Task: estimate the ML-DFT-r2SCAN result for LaYO2Te (space group I4mm).
Answer: maximum d33 over all directions 21.8 pC/N

Q: What does ML-DFT-r2SCAN give for monoclinic Ca2PdCu3Ga4 (space group C2/m)?
A: The unscreened Drude plasma energy is 5.32 eV.

Q: What does ML-DFT-r2SCAN give for tetragonal ordered MgSe0.2S0.8 (space group I4/mmm)?
A: The polaron mass for electrons is 0.49 m_e.

Q: What does ML-DFT-r2SCAN give for monoclinic La3NiGe3Pd (space group P21/c)?
A: The solar absorptivity of the opaque material is 49.2 %.

Task: estimate the ML-DFT-r2SCAN result for Ba(ORb)Br (space group Pnma).
Answer: mean energy of the longitudinal polar phonons 28.9 meV

Task: estimate the ML-DFT-r2SCAN result for LaCdTeO6 (space group P-31c).
Answer: Pugh's ratio B/G 3.25

Task: estimate the ML-r2SCAN+rVV10 result for tetragonal BiTaS4 (space group I41/amd).
Answer: electron effective mass in the ab plane 0.62 m_e

Q: What does ML-r2SCAN+U shifted to the HSE06 gap give for cubic K2Ni2(SeO4)3 (space group P213)?
A: The photovoltaic efficiency limit of a 0.5 μm film from direct optical transitions is 0.0 %.

Task: estimate the ML-r2SCAN shifted to the HSE06 gap result for triclinic K10Mg2Ni3Br10F10 (space group P-1).
Answer: energy at which direct absorption first reaches 1 per micrometre 4.45 eV

Q: What does ML-DFT-r2SCAN give for cubic HfNi4Au (space group F-43m)?
A: The interband imaginary permittivity ε″ at 1 eV is 61.

Q: What does ML-DFT-r2SCAN give for orthorhombic CaLa2Mg2 (space group Cmcm)?
A: The wavelength at the reflectance minimum is 518 nm.

Task: estimate the ML-DFT-r2SCAN result for trigonal Nb3TiIn2C2 (space group P3m1).
Answer: cohesive energy Ec 6.11 eV per atom